## KTlWO₃ (P-3, trigonal)
ML-r²SCAN results
predicted band gap: 1.00 eV

## Zr₄Ir (001) (P-42₁c, tetragonal)
ML-r²SCAN results
work function: 3.50 eV

## K₄In₃Te₁₀ (P-1, triclinic)
ML-r²SCAN results
electronic permittivity by r2SCAN: 7.03

## rhombohedral BaSiF₆(11-20)/cubic Ge(110) heterojunction
ML-r²SCAN+rVV10 with HSE06 band edges results
valence offset (film less substrate): -6.17 eV

## Pnma YF3(010) on Fd-3m Ge(100)
ML-r²SCAN+rVV10 with HSE06 band edges results
valence offset (film less substrate): -6.55 eV

## PtSi₂O₆ (P2₁/c, monoclinic)
ML-PBEsol+U results
remark: without LO-TO splitting
highest zone-center phonon frequency: 1038 cm-1

## CaNi₂Ge₂ (103) (I4/mmm, tetragonal)
ML-RPBE results
adsorption energy of CO by RPBE: -1.09 eV

## Rb₄Cr₃UO₁₄ (P-1, triclinic)
ML-r²SCAN results
hole mass: 20.2 m_e

## GaTi₃O₈ (Immm, orthorhombic)
ML-HSE06 results
predicted band gap: 0.00 eV

## AgGa4P3Se2 (C2)
ML-r²SCAN+rVV10 results
predicted band gap: 1.08 eV

## Li₂B₃O₄N (110) (Cmc2₁, orthorhombic)
ML-r²SCAN results
ionization energy: 5.75 eV

## amorphous S41Ta24Te23Zr12
ML-r²SCAN+rVV10 results
remark: a learned potential made the glass
formation energy: -0.84 eV/atom

## β-ZrMo₂O₈(001)/cubic KMnF₃(100) heterojunction
ML-r²SCAN+rVV10 with HSE06 band edges results
valence offset (film less substrate): -2.10 eV

## CaWO₄ (P2/c, monoclinic)
ML-r²SCAN results
static dielectric constant: 13.4

## crystalline MoTa on amorphous SiO2
ML-r²SCAN results
remark: a learned potential made the glass; this method failed a lab check
effective work function: 4.15 eV

## Au2Al3O6 (P-62m)
ML-r²SCAN results
bulk modulus: 168 GPa

## RbAuF₄ (103) (I4/mcm, tetragonal)
ML-r²SCAN results
surface energy: 0.21 J/m2

## As₂Te₂S (R-3m, rhombohedral), P-for-S substitution (PS)
ML-r²SCAN+rVV10 with HSE06 band edges results
remark: further charges may be stable
transition level above valence band (0/-1): 0.00 eV

## amorphous Ge₂₁S₁₂Te₄₂Se₂₅
ML-r²SCAN with HSE06's shift results
remark: a learned potential made the glass; this method failed a lab check
predicted Tauc gap: 0.96 eV

## ZnBeSe₂ (Pna2₁, orthorhombic)
ML-HSE06 with spin-orbit coupling where it matters, averaged at 300 K, over all directions results
mean hole mass in HSE06: 0.71 mₑ

## In0.75Ga0.25As0.625P0.375/In0.5625Al0.4375P on InP(001)
ML-HSE06 + spin-orbit coupling results
remark: this method failed a lab check
electron barrier from the first layer into the second: 0.64 eV

## Ti₄CN₂ (Cmcm, orthorhombic)
ML-PBEsol results
bulk modulus: 242 GPa

## Cu₂InAlS₄ (I-4, tetragonal)
ML-HSE06+D3 results
formation energy: -0.79 eV/atom

## CoZr₃S₆ (111) (P2₁/m, monoclinic)
ML-r²SCAN+rVV10 results
surface energy: 0.73 J/m2

## BaRhAl4 (Pmma), (211) surface
ML-r²SCAN results
work function: 3.52 eV

## Na₄MoSe₅ (01-1) (P-1, triclinic)
ML-r²SCAN+rVV10 results
ionization energy: 4.74 eV

## double-layer SrPTe₃
ML-r²SCAN+rVV10 results
remark: this method failed a lab check
work of separation: 0.272 J/m²

## PbFCl-type NdSF(001) deposited on cubic Ge(100)
ML-r²SCAN+rVV10 results
remark: this method failed a lab check
work of separation: 0.94 J/m²

## Sn₁₉H₁₄N₂ (P-1, triclinic)
ML-r²SCAN+rVV10 results
hole mass: 0.70 m_e

## Ba₃Sb₂O (Pbam, orthorhombic), F-for-O substitution (FO), in the growth regime where the defect forms most readily
ML-r²SCAN+rVV10 with HSE06 band edges results
remark: further charges may be stable
formation energy with Fermi level in mid gap: 0.10 eV

## Mg6Co2Al (Immm)
ML-r²SCAN results
shear modulus: 32.3 GPa

## Sc₇Zn₄Mo₃W₆ (Pbam, orthorhombic)
ML-r²SCAN results
plasma frequency: 2.35 eV